C$_{7}$H$_{5}$MnNO$_{5}$ (space group P2$_{1}$/c) | ML-r2SCAN+rVV10 | electron effective mass: 7 electron masses
Ga$_{4}$SnAs$_{2}$Te (space group I$\bar{4}$2m), carriers: electrons | ML-HSE06 with spin-orbit coupling where it matters, over all directions | electron effective mass: 0.06 electron masses
InPb2BrO6 (space group C2/m) | ML-r²SCAN | electron effective mass: 0.8 electron masses
BaMn(AsO$_{4}$)$_{2}$ (space group C2/m) | ML-r2SCAN+U | electron effective mass: 14 electron masses